Machine-learning estimates, not calculations

Crystal, Theory, Remark, Interfacial work of separation [J/m²]
Ni(001)/CaO(001) stack, ML-r2SCAN+rVV10, this method failed a lab check: a work of adhesion's change between two substrates, 1.25
cubic NiMnSb(100) covered by bcc Nb(110), ML-r2SCAN+rVV10, -, 3.7
P4/mmm TiAlN2(001) [rock salt (100)] on Fm-3m Ca(111), ML-r2SCAN+rVV10, -, 0.88
P63/mmc Nb2AlC(0001) on I4/mmm Pa(110), ML-r2SCAN+rVV10, -, 4.22
TiAl(101) on Ta-ended Ta2N(0001) (ε-Fe2N structure), ML-r2SCAN+rVV10, "this method has passed no lab check, and failed one on pairs that react", 4.79
P63/mmc Co(0001) on Pm-3n V3Ge(110), ML-r2SCAN+rVV10, -, 4.69
delafossite PtCoO2(0001) covered by tetragonal Mn2Au(001), ML-r2SCAN+rVV10, -, 5.43
Na(110)/LaPO4(010) stack, ML-r2SCAN+rVV10, this method failed a lab check: a work of adhesion's change between two substrates, 0.49
orthorhombic BaPbO3(001) covered by cubic SrF2(110), ML-r2SCAN+rVV10, -, 0.82
trigonal Tm2O2S(01-11) covered by ZrSi2-type HfGe2(001), ML-r2SCAN+rVV10, this method failed a lab check: work of separation, 1.75
cubic InP(110) covered by L21 Co2FeAl(110), ML-r2SCAN+rVV10, this method failed a lab check: work of separation, 2.46
Immm Na2PtO2(001) on Fddd RuAl2(001), ML-r2SCAN+rVV10, -, 0.97
tetragonal CuAlSe2(101) covered by tetragonal MnO2(110), ML-r2SCAN+rVV10, -, 1.49
P21/c MoO2(100) on Pnma Pd3B(001), ML-r2SCAN+rVV10, -, 1.54
TiSi2(010) (Cmcm) covered by Cu3Au-type PaIr3(110), ML-r2SCAN+rVV10, -, 4.84
monoclinic Te2O5(001) covered by tetragonal Nb5Se4(110), ML-r2SCAN+rVV10, this method failed a lab check: work of separation, 1.05
P42/mnm MoO2(001) on I4/mmm Cs2HgO2(001), ML-r2SCAN+rVV10, this method failed a lab check: work of separation, 0.47
Fm-3m TmN(100) on Fm-3m AgCl(100), ML-r2SCAN+rVV10, -, 0.92
trigonal La2O3(0001) covered by hexagonal NiSb(10-10), ML-r2SCAN+rVV10, this method failed a lab check: work of separation, 0.43
Fm-3m Ag(111) on Pbca PdS2(001), ML-r2SCAN+rVV10, this method failed a lab check: work of separation, 0.9
hexagonal SrCuAs(10-10) covered by chalcopyrite CuInTe2(110), ML-r2SCAN+rVV10, -, 0.76
cubic CdS(111)A covered by rhombohedral MoS2(0001), ML-r2SCAN+rVV10, -, 0.34
C15 ScNi2(100) covered by tetragonal Co2B(101), ML-r2SCAN+rVV10, -, 4.12
P6/mmm ThNi2(10-11) on Fm-3m Cu(110), ML-r2SCAN+rVV10, -, 3.05
monoclinic Te2O5(001) covered by tetragonal Sr4P2O(101), ML-r2SCAN+rVV10, -, 1.2
cubic Cu3NbSe4(110) covered by cubic ScAuSn(110), ML-r2SCAN+rVV10, -, 1.23
tetragonal Sn(110) covered by hexagonal YCu5(11-21), ML-r2SCAN+rVV10, -, 2.42
chalcopyrite CuBS2(103) covered by C15 MgCu2(111), ML-r2SCAN+rVV10, this method failed a lab check: work of separation, 1.49
tetragonal Ir3Si(110) covered by C15 MgCu2(100), ML-r2SCAN+rVV10, -, 3.99
cubic PbS(110) covered by cubic ScSb(100), ML-r2SCAN+rVV10, this method failed a lab check: work of separation, 0.84
rhombohedral RbNdSe2(0001) covered by hexagonal AuSn(0001), ML-r2SCAN+rVV10, this method failed a lab check: work of separation, 0.69
hexagonal Pt2B(0001) covered by orthorhombic SrSn(001), ML-r2SCAN+rVV10, -, 2.45